Approximate values from a learned model (not calculations)

We ran ML-r2SCAN and r2SCAN+rVV10 on monoclinic BaCaSe4Zn2 in P2/m and found that its highest polar longitudinal frequency is 269 cm-1.

We ran ML-r2SCAN+rVV10 shifted to the HSE06 gap on C12H9Cl4NO2 in P-1 and found that its onset of direct absorption at 10 per μm is 4.16 eV.

When Fm-3m YN(100) on P63/mmc AgAlO2(10-10) is calculated with ML-r2SCAN+rVV10 with HSE06 band edges, the conduction offset (film less substrate) is 0.28 eV.

When interstitial H (H_i) in monoclinic La2S4Zn in P2_1/m is calculated with ML-DD-RSH-CAM (remark: further charges may be stable), the transition level below conduction band (+1/0) is 0.40 eV.

When La6SiP2Te3 in C2/m is calculated with ML-r2SCAN+rVV10, the predicted band gap with spin-orbit coupling is 0.00 eV.

When monoclinic Bi5Sb4Se in C2/m is calculated with ML-r2SCAN meta-GGA, the absorption of a small sphere in water (400 to 700 nm) is 5.63 μm²/μm³.

We ran ML-r2SCAN meta-GGA on tetragonal AlIr2V in P4/mmm and found that its universal anisotropy index is 0.33.

We ran ML-r2SCAN meta-GGA on tetragonal PdPtSi6 in P4/mmm and found that its states at the Fermi level is 0.274 per eV per atom.

When hexagonal CNbScSi in P-6m2 is calculated with ML-r2SCAN meta-GGA, the states at Fermi level with spin-orbit coupling is 0.389 per eV per atom.

We ran ML-r2SCAN meta-GGA on La2PrAg8 in P3m1 and found that its reflectance (633 nm) is 63.9 %.

We ran ML-r2SCAN+rVV10 and r2SCAN on orthorhombic C28H8F10S4 in Fmm2 and found that its size of hydrostatic d is 2.89 pC/N.

When monoclinic Bi3Cl4Te4Y in C2/c is calculated with ML-r2SCAN+rVV10 shifted to the HSE06 gap, the onset of direct absorption at 10 per μm is 2.22 eV.

We ran ML-r2SCAN+rVV10 on monoclinic FeNiTe10Tl2U3 in C2/m and found that its spin polarisation at Fermi level is 59 %.

When rhombohedral Ca5Sr2 in R-3m is calculated with ML-r2SCAN meta-GGA, the permittivity at 633 nm (ε1) is -8.4.

We ran ML-r2SCAN meta-GGA on rhombohedral Be3V in R-3m and found that its unscreened plasma energy of free electrons is 2.90 eV.

When CuSiO3 in Pmma is calculated with ML-r2SCAN+rVV10 shifted to the HSE06 gap, the efficiency of an ideal solar cell 0.5 μm thick by direct absorption is 0.0 %.